K6Na3InSb4 in P63/mmc by ML-r2SCAN+rVV10 => electron effective mass 0.237 mₑ
Ti-terminated Ti2GaC(0001)–Pb(111) interface by ML-r2SCAN+rVV10 (remark: this method failed a lab check) => work of separation 2.79 J m⁻²
interface of Ga0.5625Al0.4375Sb with ZnTe0.8125Se0.1875 grown on InAs(001) by ML-HSE06+SOC (remark: this method failed a lab check) => valence-band edge of Al0.4375Ga0.5625Sb above that of ZnSe0.1875Te0.8125 0.66 eV
a-Si-B-Ti-Zr-O (cation ratio Si:B:Ti:Zr = 34:29:20:17) by ML-r2SCAN+rVV10 (remark: a learned potential made the glass) => Young's modulus (Y) 64 GPa
film of TiZn on a-Al2O3 by ML-r²SCAN (remark: a learned potential made the glass; this method failed a lab check) => EWF 3.85 eV
rhombohedral PtTe(0001)/tetragonal PtS(001) junction by ML-r2SCAN+rVV10 (remark: this method failed a lab check) => work of separation 0.67 J m⁻²
a-P-Ga-O (cation ratio P:Ga = 62:38) by ML-r2SCAN+rVV10 (remark: a learned potential made the glass) => per-atom formation energy -2.29 eV per atom
SrCu3Te2O2 in I-42d, No. 122 by ML-HSE06 => estimated bandgap 0.00 eV
interface of β-Ga2O3 with β-Al0.25In0.5Ga1.25O3 grown on β-Ga2O3(001) by an ML model of a dielectric-dependent hybrid+SOC (remark: this method failed a lab check) => valence-band edge of β-Ga2O3 above that of β-Al0.25In0.5Ga1.25O3 -0.19 eV
interface of β-Al1.5In0.25Ga0.25O3 with β-In0.25Al0.75GaO3 grown on β-Al0.75Ga1.25O3(−201) by an ML model of a dielectric-dependent hybrid+SOC (remark: this method failed a lab check) => valence-band edge of β-Al1.5In0.25Ga0.25O3 above that of β-Al0.75In0.25GaO3 -0.23 eV
CdMo4S8 in P42nm, No. 102, (101) surface, from the bulk band edges by ML-r²SCAN => ionisation energy 5.15 eV
rock-salt NdN(100) on a cubic Th3P4(100) substrate by ML-r2SCAN+rVV10 with HSE06 band edges (remark: 4f levels left out) => valence-band edge of NdN above that of Th3P4 -0.46 eV
film of crystalline NbW on a-HfO2 by ML-r²SCAN (remark: a learned potential made the glass; this method failed a lab check) => EWF 3.86 eV
Ga3BN4 in P1, No. 1 by ML-r2SCAN+rVV10 => bulk elastic modulus 221 GPa
K2MgHfS4 in P2/m, No. 10 by ML-r2SCAN, quasi-harmonic to first order => r2SCAN-calculated average linear thermal expansivity at T = 300 K 18.2 ppm/K
La6Cu6Ge3Se6S11 in Amm2 by ML-r²SCAN => estimated bandgap 1.50 eV
Al3V3Co3Ge3B2 in P4/nmm, No. 129, Al–V exchange defect, charge: 0 by ML-r²SCAN => formation energy of a close antisite pair 1.40 eV
a-B-Si-Li-Al-O (cation ratio B:Si:Li:Al = 40:31:16:13) by ML-r2SCAN with HSE06's shift (remark: a learned potential made the glass; this method failed a lab check) => estimated Tauc gap 7.37 eV
KYSiS4 in P21 by ML-r2SCAN+rVV10 => isotopically pure average lattice thermal conductivity at 300 K (r2SCAN, BTE) 1.12 W m-1 K-1
a-SiO2/a-HfO2 interface with Mo–Pr oxide interlayer (cation ratio 75:25) by ML-r²SCAN (remark: a learned potential made the glass; this method failed a lab check; the HfO2 is largely crystalline) => change in threshold voltage -0.357 V
Ti3Fe2In in P4/mmm, No. 123, neutral indium vacancy, In-rich by ML-r²SCAN => E_f 2.07 eV
Cs2NaLiHg2Se4 in I-4m2 by ML-r2SCAN+rVV10 => electron effective mass 0.206 mₑ
NiGa2GeO6 in R3, No. 146 by ML-HSE06 => high-frequency dielectric constant ε_∞ 3.98
CaZn2Se3 in Cc, No. 9 by ML-r²SCAN => bulk elastic modulus 49.1 GPa